Q: What does ML-r2SCAN+rVV10 with HSE06 band edges give for P42/mnm RuO2(110) on F-43m AlSb(100) (remark: this method failed a lab check)?
A: The electron barrier is 1.19 eV.

Task: estimate the ML-r2SCAN result for cubic YZr3N3 [I4132, #214].
Answer: formation energy -1.67 eV/atom

Q: What does ML-r2SCAN give for trigonal Sr3Al3TaZr2O14 [P321, #150]?
A: The hole mass is 4.9 m_e.

Task: estimate the ML-r2SCAN result for tetragonal Cu13Co3 [P4/mmm, #123].
Answer: shear modulus 62 GPa

Q: What does ML-r2SCAN+rVV10 give for orthorhombic Sr11BaSb9 [Iba2, #45]?
A: The shear modulus is 20.7 GPa.

Q: What does ML-r2SCAN+rVV10 give for amorphous SiNO (atomic ratio Si:N:O = 74:23:3, mass density 2.254 g cm⁻³) (remark: a learned potential made the glass)?
A: The formation energy is -0.30 eV/atom.

Task: estimate the ML-r2SCAN result for trigonal AlGa11As12 [P3m1, #156].
Answer: electronic permittivity by r2SCAN 11.1

Task: estimate the ML-r2SCAN+rVV10 with HSE06 band edges result for the P21/c LaTaO4 (001)/Pm-3m SrTiO3 (100) heterojunction, lattice match 3.
Answer: valence offset (film less substrate) -0.15 eV

Q: What does ML-r2SCAN with HSE06 band edges give for a MgGa2/InP (001) stack (remark: this method failed a lab check)?
A: The electron barrier is 0.18 eV.

Task: estimate the ML-r2SCAN result for Hg in the Cu matrix (T = 400 K).
Answer: free energy of segregation to grain boundaries -0.55 eV

Task: estimate the ML-r2SCAN result for orthorhombic Ti3Nb2MoC4 [Amm2, #38].
Answer: shear modulus 151 GPa

Q: What does ML-HSE06 give for hexagonal ordered Cs0.5Rb0.5GdO2 [P-6m2, #187]?
A: The estimated band gap is 4.47 eV.

Task: estimate the ML-r2SCAN result for rhombohedral Sr3Rh2Zn [R-3c, #167].
Answer: bulk modulus 44.8 GPa

Q: What does ML-r2SCAN+rVV10 give for amorphous Te71Ta25Ti4 oxide (remark: a learned potential made the glass)?
A: The density is 6.02 g/cm³.

Q: What does ML-r2SCAN+rVV10 give for the neutral Sb vacancy in hexagonal InAl6Sb7 [P63, #173] (Sb-rich)?
A: The formation energy is 3.37 eV.

Task: estimate the ML-r2SCAN+rVV10 result for I41md TaAs(001) on P3221 SiO2(10-10) (remark: this method failed a lab check).
Answer: work of separation 3.58 J/m²

Q: What does ML-r2SCAN give for SiO2 covered by Cu3Mo (remark: a learned potential made the glass; this method failed a lab check)?
A: The effective work function is 4.02 eV.

Task: estimate the ML-r2SCAN result for monoclinic TaTcAgAuO7 [C2/c, #15].
Answer: bulk modulus 47.4 GPa

Q: What does ML-r2SCAN+rVV10 give for Pnma GeS(100) on Pca21 ZrO2(100) (remark: this method failed a lab check)?
A: The work of separation is 0.47 J/m².

Q: What does ML-r2SCAN give for a pair of Ta_Ge and Ge_Ta antisite defects in tetragonal Ta5Ge3 [I4/mcm, #140] (charge: 0)?
A: The energy to exchange two nearby atoms is 3.00 eV.

Q: What does ML-r2SCAN+rVV10 give for amorphous In26.4Sn11.3O62.3 (remark: a learned potential made the glass)?
A: The formation energy is -1.77 eV/atom.

Q: What does ML-r2SCAN+rVV10 with HSE06 band edges give for BiOCl monolayer in contact with CoSi2 (111) (remark: this method failed a lab check)?
A: The electron barrier is 0.24 eV.

Q: What does ML-r2SCAN give for monoclinic Ba3ZrAl2O8 [P2/c, #13]?
A: The mean electron effective mass is 1.14 m_e.

Task: estimate the ML-r2SCAN result for Y in the Ta matrix (T = 600 K).
Answer: free energy of segregation to grain boundaries -0.96 eV

Task: estimate the ML-r2SCAN+rVV10 result for amorphous Nb24.1Si3.2Ta1.7O71 (remark: a learned potential made the glass).
Answer: Young's modulus 64 GPa

Q: What does ML-PBEsol give for the tetragonal AlHg2 (101) surface [I4/mmm, #139]?
A: The work function is 4.30 eV.

Q: What does ML-r2SCAN give for the hexagonal Pd3Sc (10-10) surface [P63/mmc, #194]?
A: The work function is 4.40 eV.

Task: estimate the ML-r2SCAN result for rhombohedral Pb25Cd7Se8S24 [R3m, #160].
Answer: electronic permittivity 11.6

Q: What does ML-r2SCAN give for monoclinic Au2IrRh6 [C2/m, #12]?
A: The plasma frequency is 5.00 eV.

Q: What does ML-HSE06 + SOC give for the Si1−xGex (x = 0.75)/AlxGa1−xAs (x = 0.5) interface on a (001) AlAs substrate (remark: this method failed a lab check)?
A: The hole barrier from the first layer into the second is 0.71 eV.

Q: What does ML-RPBE give for the (121) surface of AcInO3 [Pnma]?
A: The adsorption energy of CO by RPBE is -0.41 eV.

Task: estimate the ML-HSE06 result for amorphous AsSbSe (atomic ratio As:Sb:Se = 31:8:61) (remark: a learned potential made the glass).
Answer: estimated gap without tail states 2.09 eV